A fitted model's guesses for possibly hypothetical materials (not first-principles results).

When CaZnIn3 (space group I4mm) is calculated with ML-r2SCAN, the Poisson's ratio (μ) is 0.270.
We ran ML-r2SCAN on Tb3IrB7 (space group P321) and found that its Poisson's ratio (μ) is 0.204.